A fitted model's guesses for possibly hypothetical materials:

| Compound | Space group | System | Method | Remark | Result |
|---|---|---|---|---|---|
| PrCo₄B₄ | P4₂/nmc | - | ML-r2SCAN | - | heat of formation -0.3 eV/atom |
| Sr₆Ti₅V₂NiO₂₁ | Ibam | - | ML-HSE06 | - | predicted band gap 2.0 eV |
| HfO2 | P21/c | interstitial H | an ML model of the study of a defect (r2SCAN, against HSE06's band edges) | further charges may be stable | E_f(defect) at EF = (EV + EC)/2 for the most favorable chemical potentials 1.1 eV |
| In₀.₁₈₇₅Ga₀.₈₁₂₅As₀.₅₆₂₅P₀.₄₃₇₅/GaP₀.₀₆₂₅As₀.₉₃₇₅ heterojunction on GaAs(001) | - | - | ML-HSE06 + SOC | this method failed a lab check | hole barrier from the first layer into the second layer -0.1 eV |
| film of cubic SrF₂ (111) on tetragonal Ag₄SiO₄ (101) | - | - | ML-r2SCAN+rVV10 | this method failed a lab check | work of separation W_sep 0.7 J/m² |
| palladium(II) metaarsenate (PdAs₂O₆) | Pmna | - | ML-r2SCAN | - | average linear thermal expansivity at T = 300 K 8 ×10⁻⁶ K⁻¹ |
| NbRh3 on β-Ga2O3(001) | - | - | ML-r2SCAN | - | interfacial energy 1.8 J/m² |
| Ag₅NbO₅ | C2/c | - | ML-r2SCAN | without LO-TO splitting | maximum zone-center phonon frequency (no LO-TO splitting) 748 cm^-1 |